Machine-learning estimates, not calculations

At the estimated HSE06 level, the Be-La pair (Be(B)–La(B)) in h-BN (remark: shallow levels aren't counted) shows a (0/-1) thermodynamic transition level above the valence band edge of 2.55 eV.
According to surrogate HSE06, the vacancy-In pair (Vac(O)–In(i)) in cubic In2O3 (remark: shallow levels aren't counted) has a (+2/+1) thermodynamic transition level above the valence band edge of 2.11 eV.
According to ML-HSE06, the Mn-N pair (Mn(i)–N(i)) in diamond cubic Si in Fd-3m, #227 (remark: shallow levels aren't counted) has a (+1/0) thermodynamic transition level above the valence band edge of 0.6 eV.
According to ML-HSE06, Ge on Ti's site next to N on O's site in anatase TiO2 in I41/amd (remark: shallow levels aren't counted) has a (+5/-1) thermodynamic transition level above the valence band edge of 2.18 eV.
According to ML-predicted HSE06, the B-Si pair (B(Hf)–Si(Hf)) in monoclinic HfO2 in P21/c, #14 (remark: shallow levels aren't counted) has a (-1/-3) thermodynamic transition level above the valence band edge of 5.04 eV.
At the ML-predicted HSE06 level, Lu on Zr's site next to interstitial O in HfZrO4 in Pc (an ordered alloy) (remark: shallow levels aren't counted) shows a (-1/-3) thermodynamic transition level above the valence band edge of 2.41 eV.
At the estimated HSE06 level, the Zr-vacancy pair (Zr(Mg)–Vac(Mg)) in rock-salt MgO (remark: shallow levels aren't counted) shows a (+2/+1) thermodynamic transition level above the valence band edge of 0.06 eV.
According to estimated HSE06, a Sn substitutional on Si next to vanadium at an interstitial site in quartz (O2Si) in P3221, #154 (remark: shallow levels aren't counted) has a (-1/-2) thermodynamic transition level above the valence band edge of 7.74 eV.